Wherever a method is named below, the value is a machine-learned estimate of what it would give, not a calculation or measurement. Some random noise has been added.

Next is Au at a site normally held by Si in the first coordination shell of Br occupying one N site in β-Si3N4, where estimated HSE06 puts the pair binding energy (energy of the isolated neutral defects minus that of the neutral pair) at 7.4 eV.
For a system consisting of the first-neighbour pair formed by interstitial Al and one Ni atom in place of a host Zn atom in ZnTe (F-43m), the estimated HSE06 binding energy (cost of moving the two defects far apart, all species neutral) is 1.9 eV.
With the estimated r2SCAN+rVV10 functional, the relaxed separation work (lower of the values for leaving the impurity on the film or on the substrate) for CuAu(101) on Co2Si-type Ni2Si(210) with a sheet density of 1.2e15 F atoms per cm² trapped beneath the film (remark: this method has passed no lab check, and failed one on pairs that react) works out to 0.3 J/m².
The short answer is that the estimated HSE06 association energy (energy released on pairing, with all species neutral) for the nearest-neighbour configuration of Sc at a site normally held by Al and one Ru atom in an interstitial position in Al2O3 (R-3c) is 1.2 eV.
Note that the estimated r2SCAN+rVV10 work of separation (relaxed, with the impurity staying on whichever surface gives the lower energy) for an overlayer of NiAl(110) on WSi-ended W5Si3(110) (W5Si3 structure) with 1.3e15 atoms/cm² of S at the buried interface (remark: this method has passed no lab check, and failed one on pairs that react) is 2.1 J/m2.
Estimated r2SCAN puts the bulk-to-interface segregation energy for one Al atom in place of a host Si atom at the plane of contact between Yb3Ge5 (AlB2 type with ordered vacancies) and Si(111) (remark: an idealized interface) at -1.1 eV.
The entry for Se substituting for Si as a nearest neighbour of the Co_Ge substitutional defect in SiGe, ordered as zinc blende (the real alloy is random) records the estimated HSE06 defect-pair binding energy (all species neutral, positive for attraction) as 2.2 eV.
If estimated HSE06 is used for the Ti interstitial with Mg on the La sublattice as its nearest neighbour in hexagonal La2O3, the resulting pair binding energy (neutral charge states, negative if unbound) is about 5.13 eV.
In the case of the Fe(110)/TiN(001) (rock salt structure) boundary decorated with an amount of O equivalent to 0.70 ML (remark: this method has passed no lab check, and failed one on pairs that react), the impurity-modified work of separation from estimated r2SCAN+rVV10 is 2.0 J/m2.
Density functional theory with estimated HSE06 puts the binding energy for GeO2 (P3121) with one Ni atom in place of a host Ge atom sitting right next to Bi on the O sublattice (remark: all defects neutral) at about 3.81 eV.
Applied to an overlayer of Pd(111) on HfO2(101) (tetragonal zirconia structure) with O at 1/4 monolayer coverage at the buried interface (remark: not checked against measurements), estimated r2SCAN gives the impurity-modified work of separation as 0.8 J/m².
For the binding energy (separated minus paired, all defects neutral) of a pair of adjacent defects in bulk 2H-WS2 comprising the N-on-S substitution and one Fe atom in an interstitial position, estimated HSE06 yields 2.1 eV.
For an extra N atom between lattice sites in the interfacial region of TiGe2/Si(111) (remark: an idealized interface), the segregation energy (dopant energy at the best interface site minus that inside the semiconductor) expected from estimated r2SCAN is -1.24 eV.
